Estimates for ideal, clean interfaces

{"compound": "zinc blende-type SiC (110) covered by Ir (111)", "method": "ML-predicted r²SCAN+rVV10", "remark": "this method failed its lab check", "work of separation (WoS) [J/m2]": 4.14}
{"compound": "K (110) deposited on Li2Se (111)", "method": "ML-predicted r²SCAN+rVV10", "remark": "this method failed a lab check: work of separation", "work of interfacial separation [J/m2]": 0.29}
{"compound": "Fm-3m LaBi(100) on R-3m SrCN2(01-12)", "method": "ML-predicted r²SCAN+rVV10", "remark": "this method failed a lab check: work of separation", "work of interfacial separation [J/m2]": 0.64}
{"compound": "AcCl3 (10-10) deposited on PtO2 (100)", "method": "ML-predicted r²SCAN+rVV10", "work of interfacial separation [J/m2]": 1.16}
{"compound": "P-3m1 SnS2(0001) on P-3m1 MgCl2(0001)", "method": "ML-predicted r²SCAN+rVV10", "work of interfacial separation [J/m2]": 0.22}
{"compound": "BaNb4O6 (100) deposited on SiO2 (100) (P41212)", "method": "ML-predicted r²SCAN+rVV10", "remark": "this method failed a lab check: work of separation", "work of interfacial separation [J/m2]": 2.72}
{"compound": "Zr (0001) deposited on Hf2Ge (112)", "method": "ML-predicted r²SCAN+rVV10", "work of interfacial separation [J/m2]": 4.12}
{"compound": "AlN (10-10) deposited on InSe (0001) (P-6m2)", "method": "ML-predicted r²SCAN+rVV10", "work of interfacial separation [J/m2]": 0.43}
{"compound": "C2/c Cu6Sn5(001) on Fm-3m Pt(111)", "method": "ML-predicted r²SCAN+rVV10", "work of interfacial separation [J/m2]": 3.17}
{"compound": "ZrRh3 (100) deposited on PdCoO2 (0001)", "method": "ML-predicted r²SCAN+rVV10", "work of interfacial separation [J/m2]": 5.17}
{"compound": "Rh (110) deposited on K2SiF6 (110)", "method": "ML-predicted r²SCAN+rVV10", "remark": "this method failed a lab check: work of separation", "work of interfacial separation [J/m2]": 0.45}
{"compound": "Co2Al9 (011) deposited on Mo2GaC (0001)", "method": "ML-predicted r²SCAN+rVV10", "work of interfacial separation [J/m2]": 4.31}
{"compound": "PdSi (111) covered by Mg (0001)", "method": "ML-predicted r²SCAN+rVV10", "remark": "this method has passed no lab check, and failed one on pairs that react", "work of separation (WoS) [J/m2]": 2.12}
{"compound": "Im-3m Mo(110) on Fm-3m RbF(100)", "method": "ML-predicted r²SCAN+rVV10", "remark": "this method failed a lab check: work of separation", "work of interfacial separation [J/m2]": 0.35}
{"compound": "PtSb (10-10) deposited on cubic La2O3 (110)", "method": "ML-predicted r²SCAN+rVV10", "remark": "this method failed a lab check: work of separation", "work of interfacial separation [J/m2]": 1.08}
{"compound": "C2/m TaSb2(001) on Im-3m Li(110)", "method": "ML-predicted r²SCAN+rVV10", "work of interfacial separation [J/m2]": 2.19}